{"compound": "Ag2HgCl3Br", "space_group": "Cm", "method": "ML-r²SCAN+rVV10 shifted to the HSE06 gap", "static refractive index n(0)": 2.06}